Throughout this document, values are a machine-learned model's estimates of what the named functional would produce, not calculations or measurements. Some random noise has been added.

For the interface segregation energy (lowest-energy interface site minus semiconductor bulk site) of a single Ti interstitial sitting between the NiB (relaxed from COD 9008947) film and the Si(110) surface (remark: an idealized interface), estimated r2SCAN meta-GGA yields -2.1 eV.
The entry for an extra Nb atom on the monolayer next to a single Mo adatom in monolayer WSe2 records the estimated HSE06 hybrid DFT pairing energy (isolated neutral defects minus neutral pair, positive if bound) as 0.7 eV.
The predicted Eb (energy cost of separating the pair) for neutral pair from neutral constituents for a Sc–P defect pair (Sc_{i}–P_{O}) in wurtzite BeO, using estimated HSE06 hybrid DFT, is 6.1 eV.
Note that the estimated HSE06 hybrid DFT binding energy (positive if they attract) (between neutral defects) for the V_{Zn}–Sᵢ complex in cubic zinc sulphide is about 3.25 eV.
With the estimated r2SCAN meta-GGA functional, the bulk-to-interface segregation energy for an interstitial Ti atom sitting between the a-Ta0.9Nb0.1O2.5 film and the Si(100) surface (remark: an idealized interface; a learned potential made the glass) works out to -1.9 eV.
Estimated pairing energy for neutral defects (positive if bound) for a nearest-neighbor Ta_i–Ba_Si pair in zinc-blende SiGe (alloy with ordered site occupancy) (estimated HSE06 hybrid DFT): 2.4 eV.
The value we adopt for the estimated HSE06 hybrid DFT sequential binding energy (energy with which the preformed neutral cluster holds one further neutral interstitial) of a dopant-vacancy complex of composition Be4V in diamond-cubic Ge (Fd-3m) after capturing an interstitial Zn atom is 2.74 eV.
Using estimated r2SCAN meta-GGA, we find that the dopant segregation energy (best interface site relative to the semiconductor interior, negative if the interface is preferred) for one Zn atom in an interstitial position where PtGe2 meets Si(100) (remark: an idealized interface) is about -2.9 eV.
For one Na atom in an interstitial position located at the Ge(111)/MoNi3 boundary (remark: an idealized interface), the bulk-to-interface segregation energy at the estimated r2SCAN meta-GGA level of theory is -1.3 eV.
The table lists the estimated HSE06 hybrid DFT binding energy (positive if they attract) (between neutral defects) for S on F's site next to Ta on Ca's site in CaF2 (Fm-3m) as 6.9 eV.
The short answer is that the estimated HSE06 hybrid DFT complex binding energy for neutral pair from neutral constituents (isolated defects minus complex) for a pair made of Br replacing O and Sb replacing O in rutile SnO2 (P42/mnm) is 0.67 eV.
Evaluating the pairing energy (positive means attraction) for neutral defects for a defect pair of Br incorporated on the S sublattice and Ta incorporated on the Mo sublattice in molybdenite (MoS$_{2}$) (#194) with estimated HSE06 hybrid DFT gives 1.5 eV.
In estimated r2SCAN meta-GGA, the interfacial segregation energy (energy at the preferred interface site, taking the semiconductor interior as zero) associated with an interface between Yb3Ge5 and Ge(111) containing the S_Ge substitutional defect (remark: an idealized interface) is -2.36 eV.
Density functional theory with estimated HSE06 hybrid DFT puts the complex binding energy for neutral pair from neutral constituents (positive if bound) for the Ag_{B}–O_{i} center in c-BN at about 0.8 eV.
Result for the Pt(001)/BiOCl(001) (matlockite structure) boundary decorated with 11.9 P atoms per square nanometre (remark: not checked against measurements), estimated r2SCAN meta-GGA level, interfacial work of separation: 0.2 J/m².
Estimated HSE06 hybrid DFT puts the total neutral-cluster binding energy for the Al2BV complex in α-Ge at 1.17 eV.
In this work, the segregation energy (energy change on moving the dopant from inside the semiconductor to its most stable interface site) for an interstitial Ni atom at the Si(100) face beneath a layer of TiPdGe (remark: an idealized interface) at the estimated r2SCAN meta-GGA level is -1.4 eV.
Here the interface segregation energy (lowest-energy interface site minus semiconductor bulk site) for the HfSi/SiGe(110) interface with the N_Si substitutional defect (remark: an idealized interface) is given by estimated r2SCAN meta-GGA as -3.3 eV.
